Calculated results with some random noise added

| Crystal | Symmetry | Case | Method | Remark | Result |
|---|---|---|---|---|---|
| rutile SnO2 | P4_2/mnm | N_O-Vac_O | approximate HSE06 | N_O–v_O(+6) may not be converged; the host may rearrange around N_O–v_O(+6); N_O(+5) can rearrange into a lower defect; N_O(+5) may not be converged; the host may rearrange around N_O(+5) | binding energy (positive if they attract) (Fermi level at the valence band's top) -2.28 eV |
| MgO | - | N_O-Vac_O | approximate HSE06 | - | binding energy (positive if they attract) (between neutral defects) 2.1 eV |
| cubic CaF2 | - | Na_Ca-O_F | approximate HSE06 | the host may rearrange around Na_Ca–O_F(0); the host may rearrange around O_F(+1) | binding energy (positive if they attract) (Na_Ca(-1) + O_F(+1) → Na_Ca–O_F(0)) 0.85 eV |
| HfO2 | Pca21 | Y on Hf's site next to Y on Hf's site | approximate HSE06 | - | binding energy (positive if they attract) (Y_Hf(-1) + Y_Hf(-1) → Y_Hf–Y_Hf(-2)) -0.41 eV |
| wurtzite AlN | P63mc | Zn on Al's site next to a vacancy of Al | approximate HSE06 | Zn_Al–v_Al(+1) can rearrange into a lower defect; Zn_Al–v_Al can rearrange into a lower defect; v_Al can rearrange into a lower defect | binding energy (positive if they attract) (Zn_Al(0) + v_Al(+1) → Zn_Al–v_Al(+1)) 0.63 eV |
| rhombohedral perovskite AlLaO3 | - | Si_Al-Si_Al | approximate HSE06 | - | binding energy (positive if they attract) (between neutral defects) -0.06 eV |
| α-Al2O3 | - | Cl_O-Zn_Al | approximate HSE06 | - | binding energy (positive if they attract) (Cl_O(+1) + Zn_Al(-1) → Cl_O–Zn_Al(0)) 1.43 eV |
| cubic Y2O3 | Ia-3 | interstitial H next to interstitial O | approximate HSE06 | - | binding energy (positive if they attract) (H_i(-1) + O_i(-2) → H_i–O_i(-3)) -0.73 eV |